Estimated by a model fitted to DFT

LaGa2(10-11) [P6/mmm]/Al4C3(0001) [R-3m] interface
functional: ML-predicted r2SCAN+rVV10
remark: this method failed a lab check: work of separation
work of separation: 1.17 J/m²

HoRh(110) [Pm-3m]/Mo3Ga(110) [Pm-3n] interface
functional: ML-predicted r2SCAN+rVV10
work of separation: 3.92 J/m²

P4/mmm CoPt(101) on P-1 In4Sn3O12(001)
functional: ML-predicted r2SCAN+rVV10
remark: this method failed a lab check: work of separation
work of separation: 1.74 J/m²

Ca3PN(110) [Pm-3m]/Ag2GeS3(100) [Cmc21] interface
functional: ML-predicted r2SCAN+rVV10
work of separation: 1.11 J/m²

AlAsO4(0001) [P3121]/HfS2(0001) [P-3m1] interface
functional: ML-predicted r2SCAN+rVV10
work of separation: 0.28 J/m²

Pm-3m LaZn(110) on Pm-3m BaNbO3(100)
functional: ML-predicted r2SCAN+rVV10
work of separation: 2.42 J/m²

Ni3Sn4(100) [C2/m]/TaP(103) [I41md] interface
functional: ML-predicted r2SCAN+rVV10
work of separation: 2.51 J/m²

P-6m2 ZrTe(11-20) on F-43m GaAs(100)
functional: ML-predicted r2SCAN+rVV10
remark: this method failed a lab check: work of separation
work of separation: 1.35 J/m²

RbIO3(11-20) [R3m]/HgCdTe2(112) [P-4m2] [zincblende (110)] interface
functional: ML-predicted r2SCAN+rVV10
work of separation: 0.44 J/m²

Nb3Sn(110) [Pm-3n]/Ba2TiO4(10-1) [P21/c] interface
functional: ML-predicted r2SCAN+rVV10
remark: this method failed a lab check: work of separation
work of separation: 1.87 J/m²

HfTe2(0001) [P-3m1]/HoRh(111) [Pm-3m] interface
functional: ML-predicted r2SCAN+rVV10
work of separation: 1.52 J/m²

Hf(10-11) [P63/mmc]/BaPd(010) [Cmcm] interface
functional: ML-predicted r2SCAN+rVV10
work of separation: 1.91 J/m²

Mo(100) [Im-3m]/PdS(101) [P42/m] interface
functional: ML-predicted r2SCAN+rVV10
remark: this method failed a lab check: work of separation
work of separation: 3.93 J/m²

ZrRu(100) [Pm-3m]/InP(100) [F-43m] interface
functional: ML-predicted r2SCAN+rVV10
remark: this method failed a lab check: work of separation
work of separation: 3.49 J/m²

La3TaO7(100) [Cmcm]/La2Sn2O7(100) [Fd-3m] interface
functional: ML-predicted r2SCAN+rVV10
work of separation: 3.54 J/m²

Be(0001) [P63/mmc]/NaCl(100) [Fm-3m] interface
functional: ML-predicted r2SCAN+rVV10
remark: this method failed a lab check: work of separation
work of separation: 0.3 J/m²

Ti5Si3(10-11) [P63/mcm]/Sn(101) [I41/amd] interface
functional: ML-predicted r2SCAN+rVV10
work of separation: 2.52 J/m²

Sc3InN(110) [Pm-3m]/Co2FeAl(110) [Fm-3m] interface
functional: ML-predicted r2SCAN+rVV10
work of separation: 2.46 J/m²

P63/mmc Hf2S(0001) on I-4 Ni3P(110)
functional: ML-predicted r2SCAN+rVV10
work of separation: 4.38 J/m²

Fm-3m NdSb(100) on I41/amd Mo2N(001)
functional: ML-predicted r2SCAN+rVV10
work of separation: 1.8 J/m²

Cr3C2(001) [Pnma]/Mo2B(001) [I4/mcm] interface
functional: ML-predicted r2SCAN+rVV10
work of separation: 5.9 J/m²

TaN(11-20) [P-62m]/Ba5Sb4(100) [Cmce] interface
functional: ML-predicted r2SCAN+rVV10
remark: this method failed a lab check: work of separation
work of separation: 1.34 J/m²

Sb(0001) on a KBr(001) substrate
functional: ML-predicted r2SCAN+rVV10
remark: this method failed a lab check: a work of adhesion's change between two substrates
work of separation: 0.21 J/m²

Rh(111) on ZrO2(111) (baddeleyite structure)
functional: ML-predicted r2SCAN+rVV10
remark: this method failed a lab check: a work of adhesion's change between two substrates
work of separation: 1.43 J/m²